# ML estimates for materials that may not exist

crystal, theory, remark, W_sep (unrelaxed) [J/m^2]
largely disordered Tc3Sr on amorphous ZrO2 with 2 O/nm² between them, ML-r2SCAN, a learned potential made the glass, 3.59
crystalline TaTiN2 on amorphous ZrO2, ML-r2SCAN, a learned potential made the glass, 2.33
AgW/a-HfO2, ML-r2SCAN, a learned potential made the glass, 0.85
NbPt/a-SiO2, ML-r2SCAN, a learned potential made the glass, 1.30
largely disordered CaSr on amorphous ZrO2, ML-r2SCAN, a learned potential made the glass, 3.63
crystalline Bi3TaN4/a-Al2O3, ML-r2SCAN, a learned potential made the glass, 0.85
"largely disordered CuSr/a-HfO2, with 4.5 interfacial O atoms per nm²", ML-r2SCAN, a learned potential made the glass, 2.91
Tl3In/a-Al2O3, ML-r2SCAN, a learned potential made the glass, 0.31